formula & space group & case & functional & remark & ionization potential [eV] \\
\hline
Li3La3As4 & I-43d & (332) surface, from the bulk band edges & ML-r2SCAN & - & 3.60 \\
Mg2GeS3 & P-3m1 & (01-12) surface, from the bulk band edges & ML-HSE06 & - & 4.71 \\
triclinic AgBi$_2$F$_{12}$ & P$\bar{1}$, no. 2 & (100) surface plane, from the bulk band edges & ML-r2SCAN+rVV10 & - & 9.93 \\
monoclinic YSnF$_7$ & P2$_1$, no. 4 & (001) surface plane, from the bulk band edges & ML-HSE06 & - & 12.06 \\
triclinic C$_{18}$H$_{18}$N$_4$O$_6$ & P1, no. 1 & (20$\bar{1}$) surface plane, from the bulk band edges & ML-r2SCAN & - & 5.68 \\
Si4CN4 & Pna21 & (110) surface, from the bulk band edges & ML-HSE06 & - & 6.95 \\
La2NiSiO6 & R-3 & (10-11) surface, from the bulk band edges & ML-r2SCAN & - & 4.77 \\
triclinic Sr$_2$AlBr$_4$ & P$\bar{1}$, no. 2 & (010) surface plane, from the bulk band edges & ML-HSE06 & - & 4.24 \\
orthorhombic GaCu$_3$Se$_3$ & P2$_1$2$_1$2$_1$, no. 19 & (010) surface plane, from the bulk band edges & ML-r2SCAN & - & 5.03 \\
CaCdTe2 & P-421m & (201) surface, from the bulk band edges & ML-r2SCAN & - & 5.19 \\
cubic Hg$_3$ZnTe$_4$ & P$\bar{4}$3m, no. 215 & (100) surface plane, from the bulk band edges & ML-r2SCAN+rVV10 & - & 4.97 \\
tetragonal SrCdPF & P4/nmm, no. 129 & (111) surface plane, from the bulk band edges & ML-HSE06 & - & 3.98 \\
rhombohedral barium fluorozirconate & R$\bar{3}$m, no. 166 & (01$\bar{1}$2) surface plane, from the bulk band edges & ML-HSE06 & - & 10.48 \\
tetragonal ErOBr & P4/nmm, no. 129 & (001) surface plane, from the bulk band edges & ML-HSE06 & 4f levels left out & 7.89 \\
tetragonal GaTa$_2$O$_6$ & P4$_2$/mnm, no. 136 & (110) surface plane, from the bulk band edges & ML-r2SCAN & - & 5.33 \\
orthorhombic distrontium germanide & Pnma, no. 62 & (101) surface plane, from the bulk band edges & ML-r2SCAN & - & 2.77 \\